Machine-learning estimates, not calculations

Within ML-estimated r2SCAN+rVV10, the cubic Ni(110)/rhombohedral BaTiO₃(112̄0) interface (remark: this method failed a lab check: work of separation) is found to have a work of separation of 1.4 J/m².

Within ML-estimated r2SCAN+rVV10, the tetragonal Ba₃TiS₅(001)/orthorhombic Sr₂In₂O₅(100) interface is found to have a work of separation of 1.96 J/m².

Within ML-estimated r2SCAN+rVV10, Cu(001)/W-ended WC(0001) (remark: this method has passed no lab check, and failed one on pairs that react) is found to have a work of separation of 4.48 J/m².

Within ML-estimated r2SCAN+rVV10, P4/nmm PaAs2(001) on R-3m AgScO2(01-12) (remark: this method failed a lab check: work of separation) is found to have a work of separation of 1.48 J/m².